# ML estimates for materials that may not exist (not first-principles results)

Within ML-HSE, the (010) LuMn3Rh2O9 surface [#72] (from the bulk band edges) is found to have an electron affinity of 4.39 eV.

the (01-1) MgCdIr2Au2Se12 surface [#2] (from the bulk band edges) was studied in ML-r²SCAN, where its electron affinity equals 4.80 eV.

Within ML-r2SCAN+rVV10, the (-111) surface of Cs4MnAs2S8 [P-1] (from the bulk band edges) is found to have an electron affinity of 2.37 eV.

the (100) ScInF6 surface [#225] (from the bulk band edges) was studied in ML-r2SCAN+U, where its electron affinity equals 4.35 eV.